Surrogate-model predictions for materials that may not exist:

According to ML-DFT-r2SCAN, the (211) cubic Y$_{11}$Ti$_{31}$Si$_4$C$_{32}$ surface (space group #221) has an adsorption energy of F by r2SCAN of -3.3 eV.

At the ML model of the study of adsorption in HSE06 (starting from r2SCAN's structures) level, the (121) orthorhombic Zr$_3$F$_4$Ge$_4$ surface (space group #71) shows an adsorption energy of S by HSE06 of -1.5 eV.

At the ML-BEEF-vdW, on RPBE's structures level, a (111) slab of orthorhombic CaGe$_2$ (calcium digermanide) (space group #63) shows an adsorption energy of CO by BEEF-vdW of -0.4 eV.

At the ML-RPBE level, the (10$\bar{1}$0) trigonal iron cobalt boride Fe$_3$CoB$_3$ surface (space group #147) shows an adsorption energy of O by RPBE of -0.6 eV.

According to ML-RPBE, the (101) surface of La5In2Sb (space group I4/mcm) has an adsorption energy of H by RPBE of -0.9 eV.

According to an ML model of the study of adsorption in HSE06+D4 (starting from r2SCAN's structures), a (11$\bar{2}$0) slab of Ni2(m-dobdc) (C$_8$H$_2$Ni$_2$O$_6$) has an adsorption energy of H by HSE06+D4 of -0.2 eV.

According to an ML model of the study of adsorption in HSE06 (starting from r2SCAN's structures), the (001) tetragonal LuSbO$_4$ surface (space group #88) has an adsorption energy of CO by HSE06 of -0.4 eV.

According to ML-RPBE, the (100) orthorhombic gold molybdenum oxide Au$_2$Mo$_3$O$_{12}$ surface (space group #60) has an adsorption energy of H by RPBE of -0.7 eV.

At the ML-RPBE level, the (001) surface of LaAg3Zn (space group I4mm) shows an adsorption energy of Cl by RPBE of -1.8 eV.

At the ML model of the study of adsorption in HSE06 (starting from r2SCAN's structures) level, the (001) monoclinic Ag$_2$CdSnSe$_2$O$_2$ surface (space group #5) shows an adsorption energy of H by HSE06 of 0.3 eV.

According to an ML model of the study of adsorption in HSE06 (starting from r2SCAN+rVV10's structures), the (0001) rhombohedral CuGeSnS surface (space group #160) has an adsorption energy of CO by HSE06 of -0.4 eV.

According to ML-RPBE, the (100) tetragonal calcium nickel copper germanide CaNiCuGe$_2$ surface (space group #119) has an adsorption energy of H by RPBE of -0.2 eV.

At the ML-BEEF-vdW, on RPBE's structures level, the (001) orthorhombic Ra$_3$Ag$_6$Sn$_3$Te$_8$S$_4$ surface (space group #23) shows an adsorption energy of O by BEEF-vdW of 1.1 eV.

At the ML-DFT-r2SCAN level, the (110) orthorhombic nickel palladium germanide NiPdGe$_2$ surface (space group #26) shows an adsorption energy of H2O by r2SCAN of -0.3 eV.

At the ML-DFT-r2SCAN level, the (110) surface of Ti3SiN (space group Cmcm) shows an adsorption energy of F by r2SCAN of -3.0 eV.

At the ML-RPBE level, the (110) tetragonal Cr-Ni-Cu compound CrNi$_6$Cu surface (space group #123) shows an adsorption energy of H by RPBE of -0.5 eV.

According to ML-DFT-r2SCAN, the (111) orthorhombic La-Pd-Sn compound La$_2$Pd$_4$Sn$_3$ surface (space group #64) has an adsorption energy of F by r2SCAN of -2.3 eV.

At the ML-BEEF-vdW, on RPBE's structures level, the (100) cubic Ti-Mg compound TiMg surface (space group #225) shows an adsorption energy of H by BEEF-vdW of -0.6 eV.

According to ML-BEEF-vdW, on RPBE's structures, the (001) orthorhombic Sc-Zn-Cu-Au compound Sc$_8$Zn$_9$Cu$_4$Au$_3$ surface (space group #71) has an adsorption energy of O by BEEF-vdW of -2.6 eV.

At the ML-RPBE level, the (110) surface of Nb3Ge (space group I-4) shows an adsorption energy of H by RPBE of -0.8 eV.

At the ML-RPBE level, the (110) monoclinic Mg-Pd-Ga compound Mg$_2$PdGa$_2$ surface (space group #12) shows an adsorption energy of OOH by RPBE of 2.3 eV.

At the ML-RPBE level, the (101) surface of SmAl2Pb (space group C2/m) shows an adsorption energy of H by RPBE of -0.3 eV.

According to ML-DFT-r2SCAN, the (001) tetragonal ordered Ag$_2$Te$_{0.5}$Se$_{2.5}$ surface (space group #87) has an adsorption energy of CO by r2SCAN of -0.3 eV.

At the ML-DFT-r2SCAN level, the (100) monoclinic NaLa$_4$SiSe$_5$ surface (space group #6) shows an adsorption energy of N by r2SCAN of -0.9 eV.